| crystal | space group | functional | result |
|---|---|---|---|
| triclinic Ir<sub>2</sub>Ti<sub>2</sub>Zn<sub>3</sub> | P-1, No. 2 | ML-DFT-r2SCAN | Drude plasma energy ħΩ_p 3.06 eV |
| La2Cu4AuGe3 | P-4m2 | ML-DFT-r2SCAN | Drude plasma energy ħΩ_p 4.13 eV |
| tetragonal Ba<sub>2</sub>IrPdGe | P4/nmm, No. 129 | ML-DFT-r2SCAN | Drude plasma energy ħΩ_p 2.06 eV |
| orthorhombic Cu<sub>2</sub>TiIn | Cmmm, No. 65 | ML-r2SCAN, from the Fermi surface | mean plasma frequency 3.77 eV |
| hexagonal Ti<sub>4</sub>GaSbN<sub>2</sub> | P-6m2, No. 187 | ML-DFT-r2SCAN | Drude plasma energy ħΩ_p 3.98 eV |
| monoclinic Sc<sub>3</sub>Au<sub>4</sub>Ga<sub>2</sub> | C2/m, No. 12 | ML-DFT-r2SCAN | Drude plasma energy ħΩ_p 4.14 eV |
| tetragonal PdPt<sub>4</sub>Cu<sub>4</sub> | I4/mmm, No. 139 | ML-DFT-r2SCAN | Drude plasma energy ħΩ_p 5.63 eV |
| orthorhombic Sc<sub>4</sub>PtN<sub>2</sub> | Cmcm, No. 63 | ML-DFT-r2SCAN | Drude plasma energy ħΩ_p 2.83 eV |